Surrogate-model predictions

According to ML-HSE06, a single B atom replacing Si adjacent to the Sc_Si substitutional defect in Si-I has a defect-pair binding energy for B_Si(-1) + Sc_Si(+1) + h⁺ → B_Si–Sc_Si(+1) of 0.9 eV.

According to estimated HSE06, one Ni atom in an interstitial position with Al substituting for Zn as its nearest neighbour in zinc-blende ZnSe has a binding energy (positive if they attract) (Al_Zn(+1) + Ni_i(+1) → Al_Zn–Ni_i(+2)) of -0.39 eV.